However they are worded, all statements below give machine-learned estimates of the named method's results, not calculations or measurements. Some random noise has been added.

For a system consisting of the Ag/Si(110) heterointerface hosting an extra Ta atom between lattice sites (remark: an idealized interface), the ML-r2SCAN segregation energy (final minus initial energy as the dopant leaves the semiconductor interior for the best interface site) is -2.3 eV.
Checked the ML-r2SCAN energy of segregation (dopant at the optimal interface site minus dopant in the semiconductor) for one Cl atom in an interstitial position at the junction of Y2C and Si(001) (remark: an idealized interface) and got -6.8 eV.
Turning to one W atom in an interstitial position at the interface that SiGe(001) forms with Tm (remark: an idealized interface), the ML-r2SCAN bulk-to-interface transfer energy (dopant energy at the best interface site minus that in the semiconductor) amounts to -1.7 eV.
For the segregation energy per dopant atom for Sb on a host lattice site at the buried interface of amorphous CaO-covered Si(001) (remark: an idealized interface; a learned potential made the glass), the ML-r2SCAN value is -0.6 eV.
Note on the Nb interstitial at the Si(001) face beneath a layer of HfGe (FeB type) (remark: an idealized interface): interfacial segregation energy (energy at the preferred interface site, taking the semiconductor interior as zero) with ML-r2SCAN is -3.4 eV.
The best-site segregation energy that ML-r2SCAN assigns to the Pt_i defect at the interface that Si(001) forms with TiIr3 (remark: an idealized interface) is -1.82 eV.
The ML-r2SCAN result for the segregation energy (negative when the best interface site is more stable than a site inside the semiconductor) of an extra F atom between lattice sites at the junction of Cr3Si and Si(110) (remark: an idealized interface) is about -1.37 eV.
The ML-r2SCAN data give the interface segregation energy (lowest-energy interface site minus semiconductor bulk site) for P on the Si sublattice at an interface site in the Y5Ge3 (Mn5Si3 type)/Si(111) stack (remark: an idealized interface) as about -1.2 eV.
The ML-r2SCAN prediction for the dopant segregation energy of Nb at an interstitial site at the junction of RhSb (relaxed from COD 9009911) and Si(001) (remark: an idealized interface) is about -2.4 eV.
Estimated segregation energy (minimum dopant energy over interface sites minus its energy within the semiconductor) for the HfMo2/Si(001) heterointerface hosting the Zn_i defect (remark: an idealized interface) (ML-r2SCAN): -1.9 eV.
For the best-site segregation energy of a single Al atom replacing Si at the Si(001) face beneath a layer of amorphous ScTaO4 (remark: an idealized interface; a learned potential made the glass), ML-r2SCAN yields -0.41 eV.
As for the W interstitial at the interface of Si(111) with an overlayer of CuZn (remark: an idealized interface), the interfacial dopant segregation energy with ML-r2SCAN comes out at -0.50 eV.
